monolayer Bi2Te3 on Sn(101) by ML-r²SCAN+rVV10 with HSE06 band edges (remark: this method failed a lab check) -> electron barrier -0.65 eV
single-layer GeS on an IrTe2 electrode by ML-r²SCAN+rVV10 with HSE06 band edges (remark: this method failed a lab check) -> electron barrier 1.69 eV
single-layer MoSe2 on a TiN(110) electrode by ML-r²SCAN+rVV10 with HSE06 band edges (remark: this method failed a lab check) -> electron barrier 0.42 eV
single-layer WSSe (Se side down) on a Ru(10-10) electrode by ML-r²SCAN+rVV10 with HSE06 band edges (remark: this method failed a lab check) -> electron barrier 1.00 eV
single-layer arsenene on a HfSiS electrode by ML-r²SCAN+rVV10 with HSE06 band edges (remark: this method failed a lab check) -> electron barrier 1.19 eV
single-layer ZrS2 on a Td-WTe2 electrode by ML-r²SCAN+rVV10 with HSE06 band edges (remark: this method failed a lab check) -> electron barrier 0.26 eV
single-layer GaTe on a Cd(10-10) electrode by ML-r²SCAN+rVV10 with HSE06 band edges (remark: this method failed a lab check) -> electron barrier 0.53 eV
monolayer WSi2N4 on Rh(100) by ML-r²SCAN+rVV10 with HSE06 band edges (remark: this method failed a lab check) -> electron barrier 1.03 eV
single-layer SnO on a Co(10-10) electrode by ML-r²SCAN+rVV10 with HSE06 band edges (remark: this method failed a lab check) -> electron barrier 1.78 eV
single-layer Bi2Te3 on a TiN(100) electrode by ML-r²SCAN+rVV10 with HSE06 band edges (remark: this method failed a lab check) -> electron barrier -0.89 eV
single-layer BiOCl on a Ni(100) electrode by ML-r²SCAN+rVV10 with HSE06 band edges (remark: this method failed a lab check) -> electron barrier -0.33 eV
single-layer WSSe (S side down) on a PtTe electrode by ML-r²SCAN+rVV10 with HSE06 band edges (remark: this method failed a lab check) -> electron barrier 0.82 eV
single-layer MoS2 on an IrO2(110) electrode by ML-r²SCAN+rVV10 with HSE06 band edges (remark: this method failed a lab check) -> electron barrier 1.25 eV
single-layer ZrS2 on a TiN(110) electrode by ML-r²SCAN+rVV10 with HSE06 band edges (remark: this method failed a lab check) -> electron barrier 0.32 eV
single-layer BiOBr on a VS2 electrode by ML-r²SCAN+rVV10 with HSE06 band edges (remark: this method failed a lab check) -> electron barrier 0.79 eV
monolayer PdSe2 on Al(111) by ML-r²SCAN+rVV10 with HSE06 band edges (remark: this method failed a lab check) -> electron barrier 0.93 eV
single-layer SnSe on a graphite electrode by ML-r²SCAN+rVV10 with HSE06 band edges (remark: this method failed a lab check) -> electron barrier 1.34 eV
monolayer WSSe (S side down) on NiTe2 by ML-r²SCAN+rVV10 with HSE06 band edges (remark: this method failed a lab check) -> electron barrier 0.64 eV
single-layer HfS2 on an Au(100) electrode by ML-r²SCAN+rVV10 with HSE06 band edges (remark: this method failed a lab check) -> electron barrier 0.33 eV
single-layer MoSSe (S side down) on a Sb(01-12) electrode by ML-r²SCAN+rVV10 with HSE06 band edges (remark: this method failed a lab check) -> electron barrier 0.24 eV
single-layer PtS2 on a Bi(01-12) electrode by ML-r²SCAN+rVV10 with HSE06 band edges (remark: this method failed a lab check) -> electron barrier 0.65 eV
single-layer Bi2Te3 on a 1T-TaSe2 electrode by ML-r²SCAN+rVV10 with HSE06 band edges (remark: this method failed a lab check) -> electron barrier -0.08 eV
single-layer ZrS3 on a Pb(110) electrode by ML-r²SCAN+rVV10 with HSE06 band edges (remark: this method failed a lab check) -> electron barrier 0.06 eV
monolayer h-BN on HfTe2 by ML-r²SCAN+rVV10 with HSE06 band edges (remark: this method failed a lab check) -> electron barrier 3.75 eV
single-layer WSSe (Se side down) on a NbN(100) electrode by ML-r²SCAN+rVV10 with HSE06 band edges (remark: this method failed a lab check) -> electron barrier 0.35 eV
single-layer MoSe2 on a CoSi2(110) electrode by ML-r²SCAN+rVV10 with HSE06 band edges (remark: this method failed a lab check) -> electron barrier 0.68 eV
single-layer ZrS3 on a Sn(100) electrode by ML-r²SCAN+rVV10 with HSE06 band edges (remark: this method failed a lab check) -> electron barrier 0.11 eV
single-layer SnSe on a CoSi2(110) electrode by ML-r²SCAN+rVV10 with HSE06 band edges (remark: this method failed a lab check) -> electron barrier 0.90 eV
single-layer BiOCl on a WSi2(110) electrode by ML-r²SCAN+rVV10 with HSE06 band edges (remark: this method failed a lab check) -> electron barrier -0.42 eV
single-layer HfS2 on a Ni(111) electrode by ML-r²SCAN+rVV10 with HSE06 band edges (remark: this method failed a lab check) -> electron barrier 0.36 eV
single-layer α-In2Se3 (octahedral In down) on a NiSi2(110) electrode by ML-r²SCAN+rVV10 with HSE06 band edges (remark: this method failed a lab check) -> electron barrier -0.37 eV
single-layer ZrSe2 on a Mg(10-10) electrode by ML-r²SCAN+rVV10 with HSE06 band edges (remark: this method failed a lab check) -> electron barrier 0.21 eV